formula  functional  remark  n-type Schottky barrier [eV]
GdB6 on Si(001)  ML-r²SCAN with HSE06 band edges  this method failed a lab check; 4f levels left out  0.35
LaPd5 on Ge(111)  ML-r²SCAN with HSE06 band edges  this method failed a lab check  0.64
CuGa2 on InP(001)  ML-r²SCAN with HSE06 band edges  this method failed a lab check  0.41
VNi3 on Ge(001)  ML-r²SCAN with HSE06 band edges  this method failed a lab check  0.56
LaRh2 on 3C-SiC(001)  ML-r²SCAN with HSE06 band edges  this method failed a lab check  0.70
CoAs on Si(110)  ML-r²SCAN with HSE06 band edges  this method failed a lab check  0.50
Mo3Ga on diamond(111)  ML-r²SCAN with HSE06 band edges  this method failed a lab check  4.14
ZrSi2 on Ge(110)  ML-r²SCAN with HSE06 band edges  this method failed a lab check  0.53
ZrNi2Si2 on c-BN(001)  ML-r²SCAN with HSE06 band edges  this method failed a lab check  2.94
Ni3Si on CdS(10-10)  ML-r²SCAN with HSE06 band edges  this method failed a lab check  0.28
TiSe on 6H-SiC(000-1)  ML-r²SCAN with HSE06 band edges  this method failed a lab check  1.24
HfB2 on Ga2AsP(001)  ML-r²SCAN with HSE06 band edges  this method failed a lab check  0.86
Au2Ga on ZnSe(110)  ML-r²SCAN with HSE06 band edges  this method failed a lab check  1.06
Pd2B on Ga2AsSb(001)  ML-r²SCAN with HSE06 band edges  this method failed a lab check  0.16
ErPt2 on Ge(110)  ML-r²SCAN with HSE06 band edges  this method failed a lab check; 4f levels left out  0.55
V3Ir on InGaP2(001)  ML-r²SCAN with HSE06 band edges  this method failed a lab check  0.81
YB12 on α-Ga2O3(11-20)  ML-r²SCAN with HSE06 band edges  this method failed a lab check  0.19
TiAl2 on GaN(000-1)  ML-r²SCAN with HSE06 band edges  this method failed a lab check  0.52
V2H on diamond(111)  ML-r²SCAN with HSE06 band edges  this method failed a lab check  4.10
NbIr3 on GaP(001)  ML-r²SCAN with HSE06 band edges  this method failed a lab check  1.05
Ni3Sn4 on β-Ga2O3(010)  ML-r²SCAN with HSE06 band edges  this method failed a lab check  0.95
ScGa on AlN(000-1)  ML-r²SCAN with HSE06 band edges  this method failed a lab check  2.05
IrGa on Si(001)  ML-r²SCAN with HSE06 band edges  this method failed a lab check  0.64
Pd5B2 on Si(111)  ML-r²SCAN with HSE06 band edges  this method failed a lab check  0.62
TiPdGe on Ga2AsP(001)  ML-r²SCAN with HSE06 band edges  this method failed a lab check  0.98
PdGa5 on α-Ga2O3(0001)  ML-r²SCAN with HSE06 band edges  this method failed a lab check  1.00
Mg2Cu on SiGe(001)  ML-r²SCAN with HSE06 band edges  this method failed a lab check  0.55
PtSn4 on Si(111)  ML-r²SCAN with HSE06 band edges  this method failed a lab check  0.70
TaNi3 on H-terminated diamond(110)  ML-r²SCAN with HSE06 band edges  this method failed a lab check  4.87
Be4B on Ga2AsSb(110)  ML-r²SCAN with HSE06 band edges  this method failed a lab check  -0.09
ZrBi on AlGaN2(10-10)  ML-r²SCAN with HSE06 band edges  this method failed a lab check  1.32
Nb2Se3 on 4H-SiC(000-1)  ML-r²SCAN with HSE06 band edges  this method failed a lab check  1.83